# Machine-learning estimates

compound  symmetry  functional  result
HfZrNi4Zn2  P4/mmm  ML-r²SCAN  elastic anisotropy index Aᵁ 1.20
Mg3Al2Ge3P8  P-4  ML-r²SCAN  predicted band-gap deformation potential dE_g/d ln V 0.50 eV
Si3O2Br6  C2/c  an ML model of an independent-particle absorption spectrum (r2SCAN, shifted to HSE06's gap)  birefringence at 589 nm 0.086
YPd3Al2  Imma  ML-r²SCAN  lowest plasmon excitation energy 14.4 eV